GaAl2As3 [Cmc21] by ML-r²SCAN+rVV10, quasi-harmonic to first order => r²SCAN orientation-averaged coefficient of linear thermal expansion at 300 K 5.0 ppm/K
CaRh2O4 [Pnma] by ML-r²SCAN, quasi-harmonic to first order => r²SCAN orientation-averaged coefficient of linear thermal expansion at 300 K 7.2 ppm/K
Sr3Gd2S6 [P2/c] by ML-DFT (r2SCAN) => average linear thermal expansion coefficient at 300 K 11.9 ppm/K
ReAs2 [P6_3/mmc] by ML-DFT (r2SCAN) => average linear thermal expansion coefficient at 300 K 6.3 ppm/K